Surrogate-model predictions

Formula & Symmetry & Case & Theory & Migration barrier [eV] \\
\hline
corundum Al$_{2}$O$_{3}$ & - & nickel interstitial migration, charge state +3 & ML-r²SCAN & 3.39 \\
4H-SiC & - & vanadium interstitial migration, charge state +2 & ML-estimated r²SCAN & 2.92 \\
zinc-blende CdTe & - & oxygen–vacancy pair moving on the tellurium sublattice, charge state +2 & estimated r²SCAN & 1.25 \\
monoclinic ZrO$_{2}$ & - & carbon interstitial migration, charge state 0 & ML-estimated r²SCAN & 1.94 \\
MoS2 & P63/mmc & W migration by the interstitial mechanism, bulk 2H, charge +1 & ML-HSE & 1.32 \\
zinc-blende GaSb & - & titanium interstitial migration, charge state +2 & estimated HSE & 1.28 \\
rutile GeO$_{2}$ & - & bromine interstitial migration, charge state +1 & estimated HSE & 0.67 \\
C54 TiSi$_{2}$ & - & barium–vacancy pair moving on the titanium sublattice & ML-predicted r²SCAN & 3.74 \\
AlN & P63mc & Mn migration by the interstitial mechanism, wurtzite, charge 0 & ML-estimated r²SCAN & 1.23 \\
rock-salt TaC & - & zirconium–vacancy pair moving on the tantalum sublattice & ML-estimated r²SCAN & 5.07 \\
monoclinic HfO$_{2}$ & - & beryllium–vacancy pair moving on the hafnium sublattice, charge state -6 & estimated r²SCAN & 1.98 \\
MgO & Fm-3m & Ge migration by the interstitial mechanism, rock-salt, charge +4 & estimated r²SCAN & 2.1 \\